The following values are all machine-learning estimates of the named functional's results, rather than calculations or measurements. Some random noise has been added.

Method: ML-estimated DFT-r2SCAN; property: segregation energy per dopant atom; structure: an extra Sc atom between lattice sites where Lu$_3$Si$_5$ meets Ge(100) (remark: an idealized interface); value: -3.0 eV.
ML-estimated DFT-HSE06 pairing energy for neutral defects (positive if bound) for interstitial B next to interstitial Pt in diamond cubic Si (Fd-3m): about 1.45 eV.
With exchange and correlation described by ML-estimated DFT-r2SCAN, the relaxed separation work for Ag(111) in contact with Ti-ended Ti$_5$Si$_3$(0001) across an interface containing Cl at a dose of 1.0e15 cm^-2 (remark: not checked against measurements) is about 0.40 J/m².
The entry for Br on Ge's site next to Si on Ge's site in diamond-cubic Ge (Fd-3m) records the ML-estimated DFT-HSE06 binding energy for neutral pair from neutral constituents (positive means attraction) as about 0.4 eV.
Going by ML-estimated DFT-HSE06, the binding energy (positive if they attract) (between neutral defects) for a Ni–W defect pair (Ni_i–W_i) in m-hafnium oxide should be 0.0 eV.
Going by ML-estimated r2SCAN+rVV10, the separation energy per unit area (after relaxation, impurity kept on the side that minimizes the energy) for the Pd(001)/Pd-ended PdCoO$_2$(0001) boundary decorated with S impurities at 3.6e14 cm⁻² (remark: this method has passed no lab check, and failed one on pairs that react) should be 3.4 J/m².
